ML-r²SCAN predicts that the (210) surface of Ta2ZnPt (space group Pnma) has a work function of 4.50 eV.
ML-r²SCAN predicts that VTi2B2 (010) (space group Cmmm) has a work function of 3.79 eV.
ML-r²SCAN predicts that Pd3IrMn4 (001) (space group P4mm) has a work function of 4.37 eV.
ML-r²SCAN predicts that AuPt3Al7HfBa2 (11-20) (space group R3m) has a work function of 3.69 eV.